# Neural-network predictions for possibly hypothetical materials (not first-principles results)

La6RhSb2 in P-62m | ML-r2SCAN+rVV10 | predicted bandgap energy: 0.00 eV
VMnGa2 in I4mm | ML-r2SCAN meta-GGA | plasma frequency ω<sub>p</sub>: 2.99 eV
amorphous Ge49Ga14S37 | ML-HSE06 hybrid DFT (remark: a learned potential made the glass) | predicted E<sub>gap</sub> (excl. tail states): 1.82 eV
Ca<sub>2</sub>O<sub>4</sub>P in Pbam, orthorhombic, (0 1 0) facet, from the bulk band edges | ML-HSE06 hybrid DFT | IP: 4.52 eV